Within ML-r²SCAN+rVV10, amorphous Sn61Zn21Ga18 oxide (remark: a learned potential made the glass) is found to have a Young's modulus of 123 GPa.

Within ML-r²SCAN, tetragonal Y10Pd5Sb (space group #125) is found to have a bulk modulus of 67 GPa.